Estimates from a network trained on simulations for known or invented materials (not simulated directly).

Hf₀.₈₁Ti₀.₁₉Ox glass
functional: ML-r2SCAN
remark: a learned potential made the glass
DC dielectric constant: 20.8